Estimates, from a fitted model

-- ML-estimated band gap of Ba6Si3Te9PCl3 is 2.16 eV
The ML-estimated linear thermal expansion coefficient of CsVW2O9 equals 8.7 10⁻⁶/K.
As discussed, the ML-estimated formation enthalpy of Na2TlPdCl7 is -1.23 eV/atom.
Chapter 3 focuses on Sc0.39Ti1.61O2.28N0.66, with an ML-estimated bandgap of 0.55 eV.